Values estimated by a neural network for possibly hypothetical materials

Q: What does ML-r2SCAN+rVV10 give for Sr6ThGe3S15 (P21/m)?
A: The estimated direct-gap volume deformation potential aV is 1.19 eV.